Surrogate-model predictions

| crystal | theory | remark | ideal work of separation [J/m²] |
|---|---|---|---|
| P6/mmm YB2(11-20) on Pm-3m ScF3(110) | ML-r2SCAN+rVV10 | this method failed a lab check: work of separation | 1.73 |
| Nb$_5$Si$_3$ (101) [I4/mcm]/BiO$_2$ (100) [C2/c] | ML-r2SCAN+rVV10 | this method failed a lab check: work of separation | 5.83 |
| P-3m1 Ac2O3(0001) on Fm-3m Rb2PbCl6(111) | ML-r2SCAN+rVV10 | - | 2.34 |
| Ta$_3$B$_2$ (100) [P4/mbm]/Cu$_2$SnS$_3$ (010) [Cc] | ML-r2SCAN+rVV10 | this method failed a lab check: work of separation | 3.14 |
| NaYS$_2$ (0001) [R$\bar{3}$m]/CrGeTe$_3$ (0001) [R$\bar{3}$] | ML-r2SCAN+rVV10 | - | 0.34 |
| I41/amd MoB(001) on P63/mmc Tl(0001) | ML-r2SCAN+rVV10 | - | 1.69 |
| Cu$_3$Al (001) [Pmmn]/CuGaSe$_2$ (110) [I$\bar{4}$2d] | ML-r2SCAN+rVV10 | this method failed a lab check: work of separation | 1.14 |
| Co (0001) [P6$_3$/mmc]/MnPd (101) [P4/mmm] | ML-r2SCAN+rVV10 | - | 3.5 |
| Im-3m Na(110) on P6/mmm YSi2(11-20) | ML-r2SCAN+rVV10 | - | 0.9 |
| I41/amd HfSiO4(110) on P4/nmm SrHCl(001) | ML-r2SCAN+rVV10 | - | 0.28 |
| AuSn (10$\bar{1}$0) [P6$_3$/mmc]/Th (111) [Fm$\bar{3}$m] | ML-r2SCAN+rVV10 | - | 2.43 |
| Co$_2$FeGa (100) [Fm$\bar{3}$m]/WC (10$\bar{1}$0) [P$\bar{6}$m2] | ML-r2SCAN+rVV10 | - | 5.26 |